{"formula": "tetragonal LaTl2In", "sg": "P4/mmm, tetragonal", "xc": "ML-r2SCAN", "R(550 nm) [%]": 72.9}
{"formula": "cubic Y3Ta2Ni5Te", "sg": "Pa-3, cubic", "xc": "ML-r²SCAN+rVV10", "R(550 nm) [%]": 50.6}
{"formula": "tetragonal BaGeZn2Sn", "sg": "I4mm, tetragonal", "xc": "ML-r2SCAN", "R(550 nm) [%]": 54.3}
{"formula": "monoclinic Pt2AlCo", "sg": "P21/m, monoclinic", "xc": "ML-r2SCAN", "R(550 nm) [%]": 57.5}
{"formula": "RhPt3Ge2", "sg": "Pmc21", "xc": "ML-r2SCAN", "R(550 nm) [%]": 52.7}
{"formula": "hexagonal NbCoLa", "sg": "P-6m2, hexagonal", "xc": "ML-r2SCAN", "R(550 nm) [%]": 59.9}
{"formula": "Pu4Zr3Al16GaPd8", "sg": "Amm2", "xc": "ML-r2SCAN", "R(550 nm) [%]": 54.0}
{"formula": "tetragonal TaNi12Ga3", "sg": "P4/mmm, tetragonal", "xc": "ML-r2SCAN", "R(550 nm) [%]": 64.1}
{"formula": "La7Y8UFe4", "sg": "C2", "xc": "ML-r2SCAN", "R(550 nm) [%]": 57.8}
{"formula": "tetragonal Y2TiIr4P3", "sg": "P-4m2, tetragonal", "xc": "ML-r2SCAN", "R(550 nm) [%]": 43.5}
{"formula": "tetragonal Ni7GeP4Pd4", "sg": "P4/mmm, tetragonal", "xc": "ML-r2SCAN", "R(550 nm) [%]": 53.2}
{"formula": "monoclinic Hf2Zn2CoNiAu2", "sg": "Cm, monoclinic", "xc": "ML-r2SCAN", "R(550 nm) [%]": 50.8}
{"formula": "Al2FeMoPt2", "sg": "C2/m", "xc": "ML-r2SCAN", "R(550 nm) [%]": 54.5}
{"formula": "orthorhombic Ba2Sr3NiCu4", "sg": "Cmcm, orthorhombic", "xc": "ML-r2SCAN", "R(550 nm) [%]": 53.1}
{"formula": "tetragonal Sr2Pd3InGa4", "sg": "P-4m2, tetragonal", "xc": "ML-r2SCAN", "R(550 nm) [%]": 66.8}
{"formula": "tetragonal Au5Zn2GaB2", "sg": "P4/mbm, tetragonal", "xc": "ML-r2SCAN", "R(550 nm) [%]": 68.0}
{"formula": "orthorhombic Th8Zn3Ga2Au3", "sg": "Pmm2, orthorhombic", "xc": "ML-r2SCAN", "R(550 nm) [%]": 66.1}
{"formula": "tetragonal La3Ga2AgSn6Pt18Au6", "sg": "I4mm, tetragonal", "xc": "ML-r2SCAN", "R(550 nm) [%]": 55.5}
{"formula": "cubic UAg3", "sg": "Pm-3m, cubic", "xc": "ML-r2SCAN", "R(550 nm) [%]": 54.8}
{"formula": "tetragonal NiRhPdSn", "sg": "I-4m2, tetragonal", "xc": "ML-r2SCAN", "R(550 nm) [%]": 56.5}
{"formula": "rhombohedral La2ScTe4", "sg": "R-3m, rhombohedral", "xc": "ML-r²SCAN+rVV10", "R(550 nm) [%]": 32.1}
{"formula": "Zr5BBi3", "sg": "P63/mcm", "xc": "ML-r2SCAN", "R(550 nm) [%]": 51.2}
{"formula": "hexagonal MgAu4Al2", "sg": "P63/mmc, hexagonal", "xc": "ML-r2SCAN", "R(550 nm) [%]": 73.2}
{"formula": "hexagonal V2ZnN", "sg": "P63/mmc, hexagonal", "xc": "ML-r2SCAN", "R(550 nm) [%]": 55.1}
{"formula": "cubic Cr2TiGe", "sg": "Fm-3m, cubic", "xc": "ML-r2SCAN", "R(550 nm) [%]": 52.8}
{"formula": "orthorhombic Ca3Mg4Pd4", "sg": "Immm, orthorhombic", "xc": "ML-r2SCAN", "R(550 nm) [%]": 67.1}
{"formula": "monoclinic Ba2InBi6", "sg": "C2/m, monoclinic", "xc": "ML-r²SCAN+rVV10", "R(550 nm) [%]": 60.8}
{"formula": "hexagonal TbTe2Zn", "sg": "P63/mmc, hexagonal", "xc": "ML-r2SCAN", "R(550 nm) [%]": 28.5}
{"formula": "tetragonal Sc4V3Cu", "sg": "P4/mmm, tetragonal", "xc": "ML-r2SCAN", "R(550 nm) [%]": 46.5}
{"formula": "triclinic Li2Th3Mg15Sc4", "sg": "P1, triclinic", "xc": "ML-r2SCAN", "R(550 nm) [%]": 67.2}
{"formula": "orthorhombic Ta2CrCo2PtW", "sg": "Cmcm, orthorhombic", "xc": "ML-r2SCAN", "R(550 nm) [%]": 57.4}
{"formula": "CaPt4Si2", "sg": "P42/mnm", "xc": "ML-r2SCAN", "R(550 nm) [%]": 54.5}